Machine-learning estimates, not calculations

| formula | space group | case | theory | remark | result |
|---|---|---|---|---|---|
| monoclinic HfO2 | P21/c | N on O's site next to interstitial N | ML-HSE | shallow levels aren't counted | transition level above valence band (+2/+1) 2.11 eV |
| gallium(III) nitride (GaN) | - | rhenium-vacancy pair (ReGa–VN) | ML-HSE | shallow levels aren't counted | transition level above valence band (+4/+3) 0.09 eV |
| 4H-SiC | P63mc | interstitial N next to interstitial Na | ML-estimated HSE | shallow levels aren't counted | transition level above valence band (+1/0) 1.28 eV |
| monoclinic zirconium oxide | - | carbon at an interstitial site neighboring vanadium at an interstitial site | ML-predicted HSE | shallow levels aren't counted | transition level above valence band (+7/+6) 1.75 eV |
| β-gallia | C2/m | molybdenum-molybdenum pair (MoGa–MoGa) | ML-HSE | shallow levels aren't counted | transition level above valence band (+4/+3) 1.51 eV |
| aluminum nitride (AlN) | - | iron-rhenium pair (FeAl–ReAl) | ML-estimated HSE | shallow levels aren't counted | transition level above valence band (+3/+2) 0.59 eV |
| α-aluminium oxide | - | tin-copper pair (Sn_Al–Cu_i) | ML-HSE | shallow levels aren't counted | transition level above valence band (+4/+3) 0.29 eV |